Surrogate-model predictions for real and hypothetical materials:

| Formula | Space group | Method | Result |
|---|---|---|---|
| SrZnSn(PO4)2 | P-1 | ML-r²SCAN + SOC | spin-orbit-induced spin splitting in the conduction band 0.0 meV |
| Ba2Sb2O2Se3 | C2/m | ML-r2SCAN | estimated band gap in the presence of spin-orbit coupling 1.12 eV |